Machine-learning estimates, not calculations

According to ML-r2SCAN+rVV10, cubic SrPd₂(111) on cubic BaO(100) (remark: this method failed a lab check: work of separation) has a work of separation of 0.83 J/m².

At the ML-r2SCAN+rVV10 level, NaCl-type TbAs(100) on rutile-type IrO₂(101) shows a work of separation of 2.32 J/m².

According to ML-r2SCAN+rVV10, the Co(0001)/ReO₃(110) interface (remark: this method has passed no lab check, and failed one on pairs that react) has a work of separation of 1.49 J/m².

At the ML-r2SCAN+rVV10 level, cubic BaSnO₃(100) on rhombohedral NaBiO₃(0001) shows a work of separation of 0.73 J/m².

At the ML-r2SCAN+rVV10 level, Pm-3m HoMg(110) on Fm-3m PbTe(110) (remark: this method failed a lab check: work of separation) shows a work of separation of 1.57 J/m².

According to ML-r2SCAN+rVV10, hexagonal TaSi₂(0001) on monoclinic CuAl(101̄) has a work of separation of 3.16 J/m².

At the ML-r2SCAN+rVV10 level, Pm-3m SrTl(110) on Pm-3m SmRh(110) shows a work of separation of 1.67 J/m².

At the ML-r2SCAN+rVV10 level, cubic ZrN(100) on body-centered cubic K(100) shows a work of separation of 0.46 J/m².

According to ML-r2SCAN+rVV10, Pm-3m ScPt3(100) on Fd-3m HfMo2(100) has a work of separation of 5.1 J/m².

At the ML-r2SCAN+rVV10 level, hexagonal CrSb(101̄0) on bixbyite-type Pr₂O₃(110) (remark: this method failed a lab check: work of separation) shows a work of separation of 1.2 J/m².

According to ML-r2SCAN+rVV10, tetragonal VNi₃(112) on hexagonal SrAg₅(0001) has a work of separation of 2.86 J/m².

According to ML-r2SCAN+rVV10, hexagonal Re(0001) on orthorhombic AlO₂H(100) (remark: this method failed a lab check: work of separation) has a work of separation of 0.58 J/m².

According to ML-r2SCAN+rVV10, rhombohedral NaYS₂(101̄4) on tetragonal SrTiN₂(001) has a work of separation of 1.31 J/m².

At the ML-r2SCAN+rVV10 level, hexagonal Cd(0001) on CsCl-type TiTc(110) shows a work of separation of 2.37 J/m².

According to ML-r2SCAN+rVV10, orthorhombic Ag₃Sn(001) on WC-type ZrTe(101̄0) has a work of separation of 0.66 J/m².

According to ML-r2SCAN+rVV10, monoclinic Ni₅Ge₃(100) on cubic Ge(111) (remark: this method failed a lab check: work of separation) has a work of separation of 2.52 J/m².

According to ML-r2SCAN+rVV10, TaN(101̄0) (P6̄2m) on tetragonal PdHg(101) has a work of separation of 2.82 J/m².

At the ML-r2SCAN+rVV10 level, hexagonal Nb₂AlC(0001) on cubic CsH(100) (remark: this method failed a lab check: work of separation) shows a work of separation of 0.96 J/m².

At the ML-r2SCAN+rVV10 level, hexagonal Hf(0001) on orthorhombic KCuO₂(110) (remark: this method failed a lab check: work of separation) shows a work of separation of 5.97 J/m².

According to ML-r2SCAN+rVV10, trigonal TiTe₂(0001) on α-CaF₂(111) (remark: this method failed a lab check: work of separation) has a work of separation of 0.27 J/m².

According to ML-r2SCAN+rVV10, body-centered cubic W(100) on orthorhombic YF₃(010) (remark: this method failed a lab check: work of separation) has a work of separation of 0.94 J/m².

At the ML-r2SCAN+rVV10 level, body-centered cubic Ta(110) on cubic ZnS(110) (remark: this method failed a lab check: work of separation) shows a work of separation of 2.6 J/m².

According to ML-r2SCAN+rVV10, the Mo(110)/B-terminated ScB₂(112̄1) interface (remark: this method has passed no lab check, and failed one on pairs that react) has a work of separation of 4.9 J/m².

According to ML-r2SCAN+rVV10, tetragonal MoSi₂(101) on cubic CdS(100) (remark: this method failed a lab check: work of separation) has a work of separation of 1.91 J/m².